Machine-learning estimates, not calculations

Within estimated r²SCAN+rVV10, a Co$_{2}$FeSi (111)/NiSi$_{2}$ (111) junction is found to have a separation work of 5.13 J m⁻².

Within estimated r²SCAN+rVV10, an Ag (111)/NdMg$_{2}$ (110) junction is found to have a separation work of 1.9 J m⁻².